Machine-learning estimates, not calculations

When P4/mbm Hf3Si2(110) on I4/mcm Mo5Ge3(101) is calculated with ML-predicted r²SCAN+rVV10, the work of interfacial separation is 4.54 J/m^2. We ran ML-predicted r²SCAN+rVV10 on a film of Nb₃B₂(100) on CaMg₂Bi₂(10-11) (remark: this method failed a lab check: work of separation) and found that its work of interfacial separation is 1.71 J/m^2. When a film of CoGa(110) on SrNb₄O₆(001) is calculated with ML-predicted r²SCAN+rVV10, the work of interfacial separation is 1.49 J/m^2. We ran ML-predicted r²SCAN+rVV10 on Immm V3B4(001) on Pa-3 PtAs2(100) (remark: this method failed a lab check: work of separation) and found that its work of interfacial separation is 3.28 J/m^2.